ML estimates for materials that may not exist (not calculations)

monoclinic Sn5HfCaF18 (C2/c, No. 15) | ML-DFT-r2SCAN | K0 22 GPa
Y2Hf2N3 (C2/m) | ML-DFT-r2SCAN | K0 166 GPa